- hexagonal NiRu₃ in P6₃/mmc, hexagonal: ML-r2SCAN meta-GGA lowest Drude plasma frequency 4.57 eV